Machine-learning estimates, not calculations

AgInS$_{2}$ (110) [I$\bar{4}$2d] with a CdTe (110) [F$\bar{4}$3m] overlayer | estimated r2SCAN+rVV10 | work of interfacial separation: 0.4 J/m2
CdS (10$\bar{1}$0) [P6$_{3}$mc] with a SrO (100) [Fm$\bar{3}$m] overlayer | estimated r2SCAN+rVV10 | work of interfacial separation: 0.7 J/m2
Pt$_{2}$Si (101) [I4/mmm] with a Zr$_{5}$Te$_{6}$ (11$\bar{2}$0) [P$\bar{3}$m1] overlayer | estimated r2SCAN+rVV10 | work of interfacial separation: 2.3 J/m2
GaAs (111)A [F$\bar{4}$3m] with a NiAl (110) [Pm$\bar{3}$m] overlayer | estimated r2SCAN+rVV10 (remark: this method failed a lab check: work of separation) | work of interfacial separation: 1.3 J/m2
ScRh$_{3}$ (100) [Pm$\bar{3}$m] with a MnPt (101) [P4/mmm] overlayer | estimated r2SCAN+rVV10 | work of interfacial separation: 4.2 J/m2
CoSn$_{2}$ (110) [I4/mcm] with a ScSe (100) [Fm$\bar{3}$m] overlayer | estimated r2SCAN+rVV10 | work of interfacial separation: 1.2 J/m2
Ta$_{2}$B (001) [I4/mcm] with a Zr$_{3}$Te (100) [I$\bar{4}$] overlayer | estimated r2SCAN+rVV10 | work of interfacial separation: 3.5 J/m2
Pnma NiSi(011) on I41/amd CaCrO4(110) | estimated r2SCAN+rVV10 (remark: this method failed a lab check: work of separation) | work of interfacial separation: 1.7 J/m2
ErAs (100) [Fm$\bar{3}$m] with a CuAl (001) [C2/m] overlayer | estimated r2SCAN+rVV10 | work of interfacial separation: 1.8 J/m2
CoB (210) [Pnma] with a CuS$_{2}$ (110) [Pa$\bar{3}$] overlayer | estimated r2SCAN+rVV10 | work of interfacial separation: 1.9 J/m2
AgScSe$_{2}$ (10$\bar{1}$4) [P$\bar{3}$m1] with a ZrPtGe (100) [Pnma] overlayer | estimated r2SCAN+rVV10 (remark: this method failed a lab check: work of separation) | work of interfacial separation: 2.7 J/m2
TbMg (111) [Pm$\bar{3}$m] with a WN (0001) [P$\bar{6}$m2] overlayer | estimated r2SCAN+rVV10 | work of interfacial separation: 4.1 J/m2
R-3 BaSnF6(01-12) on P41212 SiO2(001) | estimated r2SCAN+rVV10 | work of interfacial separation: 1.9 J/m2
MoS$_{2}$ (0001) [R3m] with a SrPd$_{5}$ (10$\bar{1}$0) [P6/mmm] overlayer | estimated r2SCAN+rVV10 (remark: this method failed a lab check: work of separation) | work of interfacial separation: 1.2 J/m2
TiIr$_{3}$ (100) [Pm$\bar{3}$m] with a Ca (111) [Fm$\bar{3}$m] overlayer | estimated r2SCAN+rVV10 | work of interfacial separation: 3.1 J/m2
Pnma SrH2(100) on Fm-3m KBr(100) | estimated r2SCAN+rVV10 | work of interfacial separation: 0.2 J/m2